1. trigonal ZnPdTeO₆ (#150): ML-r²SCAN electronic dielectric permittivity εel (r2SCAN meta-GGA) 6.55